A fitted model's guesses for real and hypothetical materials (not calculations)

ML-r2SCAN run on BaSr2IrO6 in P2_1/c, #14 finished: B0 = 96 GPa
ML-r2SCAN run on Ba2Rh2Ir3B4 in Fmmm, #69 finished: B0 = 165 GPa
ML-r2SCAN run on Ba2Cu2Zn3 in C2/m, #12 finished: B0 = 41.9 GPa
ML-r2SCAN run on Mn4Fe3Sn6Rh4 in P-1, #2 finished: B0 = 113 GPa
ML-r2SCAN+rVV10 run on C14H26CdLu2O12 in P-1, #2 finished: B0 = 20.9 GPa
ML-r2SCAN+rVV10 run on SrMn2P2 in P-3m1, #164 finished: B0 = 64 GPa
ML-r2SCAN run on K2CsSrCaY3Mn4O16 in P1, #1 finished: B0 = 92 GPa
ML-r2SCAN+rVV10 run on Pd4Sb6Se3 in P31m, #157 finished: B0 = 72 GPa